Task: estimate the ML-r²SCAN result for tetragonal NiIn12(101) (#139).
Answer: specific surface energy 0.41 J/m2

Task: estimate the ML-r²SCAN result for melt-quenched amorphous Ta-Ge-Bi-Ti-O (cation ratio Ta:Ge:Bi:Ti = 37:31:17:15) (remark: a learned potential made the glass).
Answer: total dielectric constant (electronic + ionic) 16.0

Q: What does ML-HSE06 give for triclinic Zn3AgGeS5 (#1)?
A: The estimated band-gap energy is 1.05 eV.

Task: estimate the ML-HSE06 + SOC result for the In0.3125Al0.6875As0.1875Sb0.8125–AlxGa1−xSb (x = 0.4375) heterointerface, strained to InAs (001) (remark: this method failed a lab check).
Answer: valence band offset of the first layer with respect to the second layer -0.14 eV

Task: estimate the ML-HSE06 result for Te on Be's site in AgBe2BTe4 (P1) (remark: further charges may be stable).
Answer: transition level ε(0/1−) measured from the VBM 1.13 eV

Q: What does ML-r²SCAN+U give for tetragonal Cr4Mo2W3O18 (#142)?
A: The shear modulus is 109 GPa.

Task: estimate the ML-r²SCAN+rVV10 result for orthorhombic CdGa2SnAs4(110) (#31).
Answer: ionization energy 5.09 eV

Q: What does ML-r²SCAN give for cubic BaPtZn3(210) (#221)?
A: The specific surface energy is 0.88 J/m2.

Task: estimate the ML-r²SCAN+rVV10 result for orthorhombic Sr2InAs2 (#36).
Answer: bare plasma frequency ωpl 2.19 eV

Q: What does ML-r²SCAN+rVV10 give for C26H16Fe8O4 (P-1)?
A: The conduction-band effective mass is 10.4 m₀.

Q: What does ML-r²SCAN give for melt-quenched amorphous Si-La-B-O (cation ratio Si:La:B = 48:38:14) (remark: a learned potential made the glass)?
A: The total dielectric constant (electronic + ionic) is 11.3.

Q: What does ML-r²SCAN+U give for the (10-2) surface of BaCaVO(AsO4)2 (P21/c) (from the bulk band edges)?
A: The ionization energy is 5.99 eV.

Q: What does ML-r²SCAN give for Fe3RuPt12 (P4/mmm)?
A: The formation energy from the elements is -0.21 eV atom⁻¹.

Q: What does ML-r²SCAN give for trigonal Mg3Nb6O11 (#164)?
A: The high-frequency dielectric constant is 7.01.

Task: estimate the ML-r²SCAN result for Ni3Ge on a Ge(001) substrate.
Answer: specific interface energy γi 0.95 J/m2

Task: estimate the ML-r²SCAN result for the (110) surface of NbPd2 (Immm).
Answer: r²SCAN adsorption energy of H -0.66 eV